Neural-network predictions for possibly hypothetical materials (not calculations)

According to ML-HSE06 hybrid DFT, GaHg<sub>2</sub>NaS<sub>4</sub> in I-4 has an estimated electronic band gap E<sub>g</sub> with SOC included of 1.83 eV.
According to ML-r2SCAN+U+rVV10, Cu<sub>7</sub>O<sub>22</sub>Y<sub>10</sub> in Cmmm has a magnetic polarization J of 0.003 T.
At the ML-r2SCAN+rVV10 level, KO<sub>6</sub>SrTaTi in P4mm shows an atomization energy per atom of 6.56 eV per atom.
According to ML-r2SCAN shifted to the HSE06 gap, Dy<sub>2</sub>HfNi<sub>4</sub>O<sub>24</sub>Si<sub>3</sub>Y<sub>6</sub> in P-1 has a static electronic birefringence of 0.037.
At the ML-r2SCAN meta-GGA level, Ni<sub>4</sub>Pt<sub>2</sub>Sc<sub>3</sub>Si<sub>2</sub> in Immm shows a Poisson's coefficient ν of 0.303.
According to ML-r2SCAN+rVV10, AgP<sub>2</sub>H<sub>6</sub>C<sub>2</sub>SeO<sub>5</sub> in P2<sub>1</sub>/c has an estimated band-gap deformation potential dE_g/d ln V of 0.35 eV.
According to ML-r2SCAN+rVV10, PaSe<sub>6</sub>Sn<sub>2</sub>Tl<sub>3</sub> in C2/m has a formation energy per atom including spin-orbit coupling of -0.78 eV per atom.
According to ML-r2SCAN meta-GGA, Cr<sub>6</sub>MnSn in P4/mmm has a bulk modulus (K) of 86 GPa.